Formula; Symmetry; Theory; Remark; Highest zone-center phonon frequency [cm⁻¹]
trigonal Nb2 O8 Sr3; P312; ML-r2SCAN+U; without LO-TO splitting; 832